Rough figures, taken from calculations and perturbed at random

compound; space group; case; theory; remark; result
monoclinic Ga₂O₃; -; Al-Mg pair (AlGa–MgGa); approximate HSE06 hybrid DFT; -; binding energy (positive if they attract) (between neutral defects) 0.24 eV
monoclinic HfO2; P21/c; Sc on Hf's site next to Zr on Hf's site; approximate HSE06 hybrid DFT; the host may rearrange around Sc_Hf(+1); binding energy (positive if they attract) (Sc_Hf(+1) + Zr_Hf(0) → Sc_Hf–Zr_Hf(+1)) -0.02 eV
diamond cubic Si; Fd-3m; Ge on Si's site next to N on Si's site; approximate HSE06 hybrid DFT; -; binding energy (positive if they attract) (Ge_Si(0) + N_Si(0) → Ge_Si–N_Si(0)) 0.03 eV
HfZrO₄; Pc; Ti-H pair (Ti_Hf–Hᵢ), ordered alloy; approximate HSE06 hybrid DFT; -; binding energy (positive if they attract) (Ti_Hf(-2) + H_i(-1) → Ti_Hf–H_i(-3)) -0.05 eV
low quartz (SiO₂); -; O-O pair (Oᵢ–Oᵢ); approximate HSE06 hybrid DFT; -; binding energy (positive if they attract) (O_i(-1) + O_i(0) → O_i–O_i(-1)) 1.85 eV
zinc blende CdTe; F4̄3m; Ga-vacancy pair (GaCd–VCd); approximate HSE06 hybrid DFT; -; binding energy (positive if they attract) (Ga_Cd(+1) + v_Cd(-2) → Ga_Cd–v_Cd(-1)) 0.86 eV
InGaZnO₄; P2/m; Li-F pair (Li_Zn–Fᵢ), ordered alloy; approximate HSE06 hybrid DFT; "Li_Zn–F_i(0) can rearrange into a lower defect; Li_Zn–F_i can rearrange into a lower defect; F_i can rearrange into a lower defect"; binding energy (positive if they attract) (Li_Zn(0) + F_i(0) → Li_Zn–F_i(0)) 0.93 eV
α-Al₂O₃; -; Hf-H pair (Hf_Al–Hᵢ); approximate HSE06 hybrid DFT; -; binding energy (positive if they attract) (Hf_Al(-1) + H_i(-1) → Hf_Al–H_i(-2)) 1.06 eV
hexagonal GaN; -; Mn-Be pair (Mn_Ga–Beᵢ); approximate HSE06 hybrid DFT; -; binding energy (positive if they attract) (between neutral defects) 2.77 eV
cubic Y₂O₃; Ia3̄; H-O pair (Hᵢ–Oᵢ); approximate HSE06 hybrid DFT; -; binding energy (positive if they attract) (H_i(+1) + O_i(+1) → H_i–O_i(+2)) -0.39 eV